Surrogate-model predictions

## Ta₂GaC(0001)/CaHCl(001) junction
estimated r2SCAN+rVV10 results
remark: this method failed a lab check: work of separation
W_sep: 0.41 J m⁻²

## F-43m ZnTe(110) on Pnnm InS(010)
estimated r2SCAN+rVV10 results
W_sep: 0.6 J m⁻²

## I4/mcm Ir3Si(001) on Fm-3m Ar(100)
estimated r2SCAN+rVV10 results
remark: this method failed a lab check: work of separation
W_sep: 0.25 J m⁻²

## Im-3m Nb(110) on Cmcm TaB(111)
estimated r2SCAN+rVV10 results
W_sep: 4.81 J m⁻²

## V₃Si(110)/Sc₂Se₃(001) junction
estimated r2SCAN+rVV10 results
remark: this method failed a lab check: work of separation
W_sep: 2.34 J m⁻²

## Fd-3m YPt2(100) on Fd-3m LaPt2(100)
estimated r2SCAN+rVV10 results
W_sep: 3.96 J m⁻²

## MoB(001)/TaB₂(101̄2) junction
estimated r2SCAN+rVV10 results
W_sep: 4.55 J m⁻²

## MoSi₂(101)/LaOCl(001) junction
estimated r2SCAN+rVV10 results
remark: this method failed a lab check: work of separation
W_sep: 0.31 J m⁻²